Learned estimates of DFT results for materials that may not exist (not calculations):

When Li₄Be₃B₃ [Im3̄m] is calculated with ML-r2SCAN+rVV10, the compression modulus is 64 GPa.
When Mo₂La (101) [I4/mcm] is calculated with ML-r²SCAN, the E_surf is 1.3 J/m^2.